Estimates for ideal, clean interfaces

estimated r2SCAN+rVV10 predicts that a Hf₂S(101̄0)/LuPO₄(100) junction (remark: this method failed a lab check: work of separation) has a separation work of 1.04 J m-2. estimated r2SCAN+rVV10 predicts that a PtTe(0001)/Sr₂NI(0001) junction (remark: this method failed a lab check: work of separation) has a separation work of 0.25 J m-2. estimated r2SCAN+rVV10 gives Fddd TiSi2(010) on Fm-3m Al(110) a separation work of 2.37 J m-2. estimated r2SCAN+rVV10 predicts that a ZrMo₂(111)/CoSn₂(110) junction has a separation work of 4.28 J m-2. estimated r2SCAN+rVV10 gives a PrCd(110)/Ti₂O₃(011̄2) junction a separation work of 1.66 J m-2. estimated r2SCAN+rVV10 predicts that a LaPd₃(110)/LuNiSb(110) junction (remark: this method failed a lab check: work of separation) has a separation work of 2.98 J m-2. estimated r2SCAN+rVV10 predicts that Pm-3m YZn(100) on Cmc21 Y3GaO6(110) (remark: this method failed a lab check: work of separation) has a separation work of 1.54 J m-2. estimated r2SCAN+rVV10 gives a NiMnSb(110)/CuAl₂(110) junction a separation work of 2.19 J m-2. estimated r2SCAN+rVV10 gives an IrGe₄(0001)/TiRe(100) junction a separation work of 4.48 J m-2. estimated r2SCAN+rVV10 gives P4/nmm ZrS(001) on Pnma SrRuO3(010) a separation work of 2.31 J m-2. estimated r2SCAN+rVV10 predicts that Cmcm ZrSi2(021) on Pm-3m HfRu(110) has a separation work of 3.64 J m-2. estimated r2SCAN+rVV10 gives a LaNi₂(110)/YbHg(110) junction a separation work of 2.37 J m-2. estimated r2SCAN+rVV10 predicts that Cmcm YGe(001) on P63/mcm Zr5Si3(10-10) has a separation work of 2.69 J m-2. estimated r2SCAN+rVV10 gives Pa-3 MgSe2(110) on F-43m BP(110) a separation work of 1.09 J m-2. estimated r2SCAN+rVV10 gives Cmcm Zr3AlN(001) on P6/mmm NbB2(10-11) a separation work of 3.29 J m-2. estimated r2SCAN+rVV10 gives a MnAl(201)/cubic ZnS(110) junction (remark: this method failed a lab check: work of separation) a separation work of 1.22 J m-2.